Estimates, from a fitted model

ML-estimated elastic constant C33 [GPa]
AlSe 32.2
AlTlMo2Se6 64
Y2Bi5F21 (yttrium bismuth fluoride) 90
Mg0.044Hf0.044Al0.912N0.9Sb0.1 [P6_3mc] 281
GdAs2Pt2 209
Ca0.056Hf0.056Al0.222Ga0.666N 304
GdSb7O17.86S1.14 97
Er2Tl2In2S7 (erbium thallium indium sulfide) 87
NiPdI4 (nickel palladium iodide) 23.1
K3LiMo2O8 (potassium lithium molybdenum oxide) [P-3m1] 51
BaHg2 intermetallic 42.1
zinc hydride (ZnH2) 49.0
Sn9PtO20 (tin platinum oxide) 432
Fe0.99Ca0.01CO3 129
lithium potassium molybdate (KLiMoO4) 44.6
Al0.64In0.13Ga0.184B0.046N 349
HoCo2Ga2C (holmium cobalt gallium carbide) 237